A fitted model's guesses.

With ML-r2SCAN meta-GGA, we obtain for intermetallic La3YAu2 in Pmc21, orthorhombic an imaginary part of the interband dielectric function at 0.5 eV of 60.

Calculations on Dy8Mg3BeIr8 in Cmm2 with ML-r2SCAN meta-GGA yield an imaginary part of the interband dielectric function at 0.5 eV of 71.

Calculations on Zr2Rh2Al in Immm with ML-r2SCAN meta-GGA yield an imaginary part of the interband dielectric function at 0.5 eV of 65.

With ML-r2SCAN meta-GGA, we obtain for Pd8GaSb2 (palladium gallium antimonide) in C2/m, monoclinic an imaginary part of the interband dielectric function at 0.5 eV of 67.

Calculations on intermetallic SrCa6Ir in C2/c, monoclinic with ML-r2SCAN meta-GGA yield an imaginary part of the interband dielectric function at 0.5 eV of 69.

With ML-r2SCAN meta-GGA, we obtain for intermetallic NiAu2Bi2 in Pm, monoclinic an imaginary part of the interband dielectric function at 0.5 eV of 77.

Calculations on CaBa2Rh9 in R-3m with ML-r2SCAN meta-GGA yield an imaginary part of the interband dielectric function at 0.5 eV of 90.

With ML-r2SCAN meta-GGA, we obtain for Hf2AuAl in Fm-3m an imaginary part of the interband dielectric function at 0.5 eV of 51.

With ML-r2SCAN meta-GGA, we obtain for intermetallic Sr3In2Ga4 in C2/m, monoclinic an imaginary part of the interband dielectric function at 0.5 eV of 29.3.

With ML-r2SCAN meta-GGA, we obtain for Y3Zn7AgPd2Au2 in P21/m, monoclinic an imaginary part of the interband dielectric function at 0.5 eV of 117.

With ML-r2SCAN+rVV10, we obtain for (O2)RhF5 in Immm an imaginary part of the interband dielectric function at 0.5 eV of 0.78.

Calculations on CaLa32Nb2Al26Ru3 in P3m1, trigonal with ML-r2SCAN meta-GGA yield an imaginary part of the interband dielectric function at 0.5 eV of 64.

Calculations on intermetallic ZrPd6Cu5 in Cmmm, orthorhombic with ML-r2SCAN meta-GGA yield an imaginary part of the interband dielectric function at 0.5 eV of 49.

With ML-r2SCAN meta-GGA, we obtain for intermetallic BaCa4Ga2Sn in I222, orthorhombic an imaginary part of the interband dielectric function at 0.5 eV of 24.1.

Calculations on Sc2CuB6 (scandium copper boride) in Pbam, orthorhombic with ML-r2SCAN meta-GGA yield an imaginary part of the interband dielectric function at 0.5 eV of 55.

Calculations on Y7Zn3C2 (yttrium zinc carbide) in Cmmm, orthorhombic with ML-r2SCAN meta-GGA yield an imaginary part of the interband dielectric function at 0.5 eV of 32.9.

With ML-r2SCAN meta-GGA, we obtain for Ca3Te4Ga4 in Immm, orthorhombic an imaginary part of the interband dielectric function at 0.5 eV of 10.0.

With ML-r2SCAN meta-GGA, we obtain for intermetallic Au3Cu5 in P21/c, monoclinic an imaginary part of the interband dielectric function at 0.5 eV of 86.

Calculations on intermetallic BaZnGa6 in P4/mmm, tetragonal with ML-r2SCAN meta-GGA yield an imaginary part of the interband dielectric function at 0.5 eV of 72.

Calculations on Y2Cu2Sn in P4/mbm with ML-r2SCAN meta-GGA yield an imaginary part of the interband dielectric function at 0.5 eV of 38.4.

Calculations on La2Zn6Ge3 (lanthanum zinc germanide) in P-62m, hexagonal with ML-r2SCAN meta-GGA yield an imaginary part of the interband dielectric function at 0.5 eV of 10.5.

With ML-r2SCAN meta-GGA, we obtain for intermetallic Gd5Sn3 in Pmmm, orthorhombic an imaginary part of the interband dielectric function at 0.5 eV of 25.9.

Calculations on Ge5HfP in P4/mmm, tetragonal with ML-r2SCAN meta-GGA yield an imaginary part of the interband dielectric function at 0.5 eV of 92.

Calculations on intermetallic Ba2Sn2In in C2/m, monoclinic with ML-r2SCAN meta-GGA yield an imaginary part of the interband dielectric function at 0.5 eV of 19.2.